Sr2ZnTe3 (space group Cc), Te on Zn's site by ML-r²SCAN+rVV10 with HSE06 band edges (remark: further charges may be stable) → charge-state transition level (0/1-) referenced to the VBM 1.35 eV
BaAl2Te4 (space group #70), V_Te center by ML-HSE06 (remark: further charges may be stable) → charge-state transition level (0/1-) referenced to the VBM 2.13 eV
YB3O6 (space group #72), Be_B center by ML-HSE06 (remark: further charges may be stable) → charge-state transition level (0/1-) referenced to the VBM 0.71 eV
Mg2V2O7 (space group #14), Ca_Mg center by ML-r²SCAN with HSE06 band edges (remark: further charges may be stable) → charge-state transition level (0/1-) referenced to the VBM 4.50 eV